Properties predicted by machine learning for known or invented materials (not calculations):

ML-r2SCAN+rVV10 with HSE06 band edges predicts that Fm-3m Co(100) on Imma MgB7(010) (remark: this method failed a lab check) has an n-type Schottky barrier height of 1.17 eV.
ML-r2SCAN with HSE06's shift predicts that glassy GeTeSe (atomic ratio Ge:Te:Se = 42:20:38) (remark: a learned potential made the glass; this method failed a lab check) has a predicted optical band gap (Tauc) of 0.79 eV.
ML-r²SCAN predicts that Ge4SiO4TeSe5 (No. 5) (at 300 K) has a monoisotopic lattice thermal conductivity of 1.40 W m⁻¹ K⁻¹.
ML-r²SCAN predicts that Cd(H2AsO2)2 (No. 15) has a r2SCAN high-frequency relative permittivity of 3.03.
ML-r2SCAN+rVV10 gives glassy Al34.1P4.2O61.7 (remark: a learned potential made the glass) a formation energy relative to the pure elements of -3.12 eV/atom.
ML-r2SCAN+rVV10 predicts that a film of cubic LiF (100) on cubic C (100) (remark: this method failed a lab check) has a separation work of 0.34 J/m^2.
ML-r²SCAN predicts that the (13-2) surface plane of Sc2Ge2O7 (No. 12) has a specific surface energy of 1.15 J/m^2.
ML-r²SCAN gives V3Nb on an a-Al2O3 substrate (remark: a learned potential made the glass; this method failed a lab check) an effective work function (EWF) of 3.83 eV.